Estimates for ideal, clean interfaces

crystal	method	work of interfacial separation [J/m^2]
As$_{2}$O$_{5}$(100) (P2$_{1}$2$_{1}$2$_{1}$) grown on CsPbBr$_{3}$(100) (Pm-3m)	ML-estimated r2SCAN+rVV10	0.89